KZnIn8Ag7Se17 [R-3m] was studied in ML-r²SCAN, where its lattice contribution to the static dielectric constant equals 17.

Within ML-r²SCAN, In5Ga5P6S6 [Pmm2, No. 25] is found to have a lattice contribution to the static dielectric constant of 4.1.

CsRb3La3ScO8 [C2, No. 5] was studied in ML-r²SCAN, where its lattice contribution to the static dielectric constant equals 15.

Within ML-r2SCAN+U and HSE06, Ca2TiVO6 [C2/m, No. 12] is found to have a lattice contribution to the static dielectric constant of 86.